Neural-network predictions for possibly hypothetical materials.

LiAgAl2S4 in Pc, No. 7 was studied in ML-HSE06, where its predicted bandgap equals 4.10 eV. Within ML-PBE0, Ba3SrMg6O10 in P-1, No. 2 is found to have a predicted bandgap of 5.54 eV. Within ML-HSE06, PrPtPb in P63/mmc (remark: 4f levels left out) is found to have a predicted bandgap of 0.00 eV. Within ML-HSE06, ZnH30C22O6F8 in P-1, No. 2 is found to have a predicted bandgap of 4.95 eV. Nb5P7O30 in P2 was studied in ML-DD-r2SCANH with spin-orbit coupling, where its predicted bandgap equals 6.24 eV. Na8CeSi6O18 in P42/mcm was studied in an ML model of an optimally tuned hybrid with spin-orbit coupling, where its predicted bandgap equals 6.18 eV. Within ML-evGW0, In2Ga4S9 in P-3c1, No. 165 is found to have a predicted bandgap of 2.18 eV. MgTlAlS4 in I-4, No. 82 was studied in ML-evGW0, where its predicted bandgap equals 3.30 eV. Within ML-HSE06, TiZrLa4 in F-43m, No. 216 is found to have a predicted bandgap of 0.00 eV. CsBiCuCl6 in C2, No. 5 was studied in ML-HSE06, where its predicted bandgap equals 2.72 eV. Within ML-DD-RSH-CAM with spin-orbit coupling, AlB4C6N2 in Amm2 is found to have a predicted bandgap of 1.25 eV. Cu2NiV3(CO4)6 in P1, No. 1 was studied in ML-HSE06, where its predicted bandgap equals 1.54 eV. Within ML-HSE06, Ba2La2CuAsS3 in P6_3/mmc, No. 194 is found to have a predicted bandgap of 0.28 eV. Within ML-HSE06, Ga2Ni2AgPd2Au in Pmn2_1, No. 31 is found to have a predicted bandgap of 0.00 eV. Tl2CaBr8 in Pmn2_1, No. 31 was studied in ML-HSE06, where its predicted bandgap equals 2.17 eV. Within ML-HSE06, FeGePO6 in P-31c, No. 163 is found to have a predicted bandgap of 3.53 eV. Be3WO6 in P2_1/c, No. 14 was studied in an ML model of an optimally tuned hybrid with spin-orbit coupling, where its predicted bandgap equals 4.93 eV. Mg2NiSO6 in P-1, No. 2 was studied in an ML model of an optimally tuned hybrid with spin-orbit coupling, where its predicted bandgap equals 6.45 eV. Within ML-HSE06, YSr5N4 in C2/m, No. 12 is found to have a predicted bandgap of 0.00 eV. Within ML-HSE06, HeSc2Hf3N6 in C2/m, No. 12 is found to have a predicted bandgap of 1.48 eV. RbSrGaF6 in Imma was studied in ML-HSE06, where its predicted bandgap equals 7.98 eV. LaMn2O5 in Pbam was studied in ML-HSE06, where its predicted bandgap equals 3.15 eV. Within ML-HSE06, Na2RaPa2O7 in I4/mmm, No. 139 is found to have a predicted bandgap of 4.97 eV. Er4Sn4S7O7 in P2_1, No. 4 was studied in ML-HSE06 (remark: 4f levels left out), where its predicted bandgap equals 2.44 eV. Within ML-G0W0@HSE06 with spin-orbit coupling, monocalcium aluminate in Fd-3m, No. 227 is found to have a predicted bandgap of 7.50 eV. Within ML-HSE06, Sc8CuTe3S2 in P-1, No. 2 is found to have a predicted bandgap of 0.00 eV. CuCdAl3As5 in P1 was studied in ML-HSE06, where its predicted bandgap equals 0.00 eV. La3RhS6 in R3, No. 146 was studied in ML-HSE06, where its predicted bandgap equals 2.25 eV. Within ML-HSE06, YLaTe3 in P2_1/m, No. 11 is found to have a predicted bandgap of 0.81 eV. Within ML-HSE06, TeBr3F3 in C2/m, No. 12 is found to have a predicted bandgap of 2.44 eV. ScGaN2 in Pna2_1, No. 33 was studied in ML-HSE06, where its predicted bandgap equals 4.16 eV. Within ML-HSE06, Ga2GeB2O8 in P2_1/c, No. 14 is found to have a predicted bandgap of 5.50 eV.